# Estimates from a network trained on simulations for materials that may not exist (not calculations)

Sn3PdAl3Si2 [P-62m] was studied in ML-r2SCAN meta-GGA, where its G equals 19.0 GPa.
Within ML-r2SCAN meta-GGA, the calcium platinum rhodium oxide Ca2PtRhO6 [C2/m] is found to have a G of 71 GPa.
Within ML-r2SCAN meta-GGA, HfAs2O5 [Pbcn] is found to have a G of 37.2 GPa.
Within ML-r2SCAN meta-GGA, K3Bi2(PO4)3 [C2/c] is found to have a G of 29.9 GPa.
Ti6CrRh5 intermetallic [Cmmm] was studied in ML-r2SCAN meta-GGA, where its G equals 58 GPa.
Within ML-r2SCAN+rVV10, Ga3Si5SnIr3Se12 [P2/m] is found to have a G of 33.9 GPa.
Within ML-r2SCAN meta-GGA, the gallium oxide Ga14O [R3m] is found to have a G of 24.4 GPa.
Within ML-r2SCAN meta-GGA, Bi6ScNb3O18 [P1] is found to have a G of 50 GPa.
the yttrium niobium titanium silicide YNb4TiSi4 [P4/m] was studied in ML-r2SCAN meta-GGA, where its G equals 107 GPa.
Within ML-DFT (PBEsol), U5Bi10S5O4 [P31m] is found to have a G of 17.9 GPa.
Within ML-r2SCAN meta-GGA, the yttrium rhodium palladium silicide YRhPdSi2 [I-4m2] is found to have a G of 70 GPa.
Within ML-r2SCAN meta-GGA, Y16Co3IrAu4 intermetallic [P21] is found to have a G of 20.4 GPa.
Within ML-r2SCAN+rVV10, Ag2ZnSiSe4 [Pc] is found to have a G of 16.1 GPa.
CaTaIr2 [P4/mmm] was studied in ML-r2SCAN meta-GGA, where its G equals 65 GPa.
Within ML-r2SCAN meta-GGA, CaGa2SiAs4 [I-42m] is found to have a G of 17.2 GPa.
GaTb3Al8 intermetallic [P3121] was studied in ML-r2SCAN meta-GGA, where its G equals 57 GPa.
ZrMoIr2 intermetallic [Fm-3m] was studied in ML-r2SCAN meta-GGA, where its G equals 63 GPa.
Sr5Au6 [Cmcm] was studied in ML-r2SCAN meta-GGA, where its G equals 18.4 GPa.
Within ML-r2SCAN meta-GGA, Zr10Ti2Pd3Rh [P21/m] is found to have a G of 36.5 GPa.
Zr2P2Se [P-3m1] was studied in ML-r2SCAN meta-GGA, where its G equals 46.7 GPa.
Ba4As2Te [Cc] was studied in ML-r2SCAN+rVV10, where its G equals 19.3 GPa.
Within ML-r2SCAN+rVV10, the barium nickel plutonium selenide BaNiPuSe3 [Cmcm] is found to have a G of 27.7 GPa.
Within ML-r2SCAN+U, Fr4KLiFe2F12 [R-3m] is found to have a G of 15.2 GPa.
Within ML-r2SCAN+rVV10, the indium chromium tantalum oxide InCrTaO7 [P3] is found to have a G of 32.9 GPa.